formula	symmetry	system	method	remark	result
hafnium aluminum silicon oxynitride glass (Hf$_{0.57}$Al$_{0.25}$Si$_{0.18}$O$_{0.75}$N$_{0.75}$)	-	-	ML-r²SCAN	a learned potential made the glass	static relative permittivity 17
BiCa$_{2}$Pd$_{2}$Al$_{2}$P$_{4}$	I$\bar{4}$m2	-	ML-r²SCAN	-	modulus of rigidity 35 GPa
columbite MgNb$_{2}$O$_{6}$(100)/orthorhombic MgSiN$_{2}$(010) heterointerface	-	-	ML-r2SCAN+rVV10 with HSE06 band edges	-	valence band offset of MgNb$_{2}$O$_{6}$ with respect to MgSiN$_{2}$ -2.0 eV
fcc copper	-	dilute Bi impurity	ML-r²SCAN	-	solution energy relative to the elemental solute 1.9 eV
La$_{5}$Y$_{2}$In$_{4}$	P2$_{1}$/c	-	ML-r²SCAN	-	modulus of rigidity 21 GPa
Rh$_{7}$Pt$_{5}$Be$_{10}$	Amm2	-	ML-HSE06	-	predicted E$_{g}$ 0.0 eV
YTiZn$_{2}$	P4/mmm	-	ML-r²SCAN	-	heat of formation -0.3 eV/atom
EuGaGeRh2	Pmc21	-	ML-r²SCAN	-	bulk elastic modulus 119 GPa